tetragonal MgNi2Cl4 in I41/amd, T/K = 300; ML-r2SCAN+U; lattice thermal conductivity of a polycrystal with 100 nm grains: 2.7 W/mK
orthorhombic C8H12N2NiO4Mo in Pmc21; ML-r2SCAN+rVV10; splitting between the top valence band and the next same-spin band: 0.01 eV
monoclinic Co3Au8 in C2/m; ML-r2SCAN meta-GGA; localised surface plasmon Q factor (−ε1/ε2) for 633 nm light: 0.5
AsPtMg in F-43m; ML-r2SCAN meta-GGA; calculated density: 8.8 g/cm^3
orthorhombic SrNiPdIn5 in Imm2; ML-r2SCAN meta-GGA; imaginary part of the interband dielectric function at 2 eV: 20
orthorhombic La3Ni2Rh2Ge4 in Immm; ML-r2SCAN meta-GGA; reflectivity at the dip: 41 %
orthorhombic Co5Al3 in Cmmm; ML-r2SCAN meta-GGA; elastic modulus c11: 300 GPa
cubic CaYGaZn in F-43m; ML-r2SCAN meta-GGA; DOS(EF) (with SOC): 0.41 per eV per atom
tetragonal V6MnMo in P4/mmm; ML-r2SCAN meta-GGA; E_coh per atom: 4.6 eV per atom
Al0.71Zr0.21La0.04Hf0.04O1.63 glass; ML-r2SCAN with HSE06's shift (remark: a learned potential made the glass; this method failed a lab check); index of refraction (n) for 633 nm light: 1.84
monoclinic Al2ZnGa3 in Cm; ML-r2SCAN meta-GGA; imaginary part of the interband dielectric function at 5 eV: 1.9
rhombohedral Ag3TaSe3S in R3m; ML-r2SCAN+rVV10 and r2SCAN; elastic modulus c12: 16 GPa
Mn4In5Al in P4/mmm; ML-r2SCAN meta-GGA; imaginary part of the interband dielectric function at 3 eV: 15
tetragonal RhLi2O6 in P42/mnm; ML-r2SCAN meta-GGA; calculated density: 4.1 g/cm^3
Tl4UO5 in I4/m; ML-r2SCAN shifted to the HSE06 gap; n(E ⊥ c) at 589 nm: 2.6
tetragonal Zr4Co3Ge16 in P4/mmm; ML-r2SCAN meta-GGA; 550 nm reflectance: 59 %
triclinic Rb4ZrSi4Se2O10 in P-1, Si-on-Zr antisite defect (Si_{Zr}); ML-r2SCAN with HSE06 band edges (remark: further charges may be stable); (0/1+) level's depth below the conduction band minimum: 3.8 eV
ZnMnIn4S8 in Cm; ML-r2SCAN+rVV10 and PBEsol+U; highest infrared-active longitudinal optical mode frequency: 368 cm^-1
hexagonal CsPuSe2 in P63/mmc; ML-r2SCAN+rVV10; net magnetization: 0.44 T
La2Au3Zn6 in P-62m; ML-r2SCAN meta-GGA; ε2 at 633 nm: 17
Zn2SrSeO6 in C2/c; ML-HSE06 hybrid DFT; high-frequency polarizability α∞: 13 Å³ per formula unit
monoclinic Bi2LaS4Cl in C2/m; ML-r2SCAN with spin–orbit coupling; spin splitting of the conduction band: 0 meV
Rb3SbTe2S in P-1; ML-r2SCANh; predicted fundamental gap including spin–orbit effects: 2.3 eV
orthorhombic GdMnCo4 in Pbam; ML-r2SCAN meta-GGA; imaginary part of the interband dielectric function at 2 eV: 23
rhombohedral Sr3Sb2O2S4 in R-3m; ML-r2SCAN+rVV10 and r2SCAN; effective longitudinal optical phonon frequency: 30 meV
monoclinic Li3La2Co3Pd4 in C2/m; ML-r2SCAN meta-GGA; unscreened free-electron (Drude) plasma energy: 2.4 eV
rhombohedral Fe3Ge2 in R-3m; ML-r2SCAN meta-GGA; largest phonon band gap: 0 cm^-1
Zr3Zn11Pd14S9 in Fmmm; ML-r2SCAN meta-GGA; solar absorptance αs (opaque): 49 %
Al43Zn14Ni12 in P4/mmm; ML-r2SCAN meta-GGA; smallest principal value of unscreened ħω_p: 3.5 eV
cubic Y24Ag8PN7 in Pm-3; ML-r2SCAN meta-GGA; 633 nm reflectance: 43 %
tetragonal Ca7GaCo2Si9PRh3 in I4mm; ML-r2SCAN meta-GGA; imaginary part of the interband dielectric function at 1 eV: 30
rhombohedral ordered Ba2NI0.5Cl0.5 in R-3m; ML-r2SCAN+rVV10; ΔE(VB1–VB2): 0.00 eV